## GdTaO4 in I41/a
ML-DFT-r2SCAN results
mh*: 3.01 m_0

## LaTa3O9 in Pmmm
ML-DFT-r2SCAN results
mh*: 2.09 m_0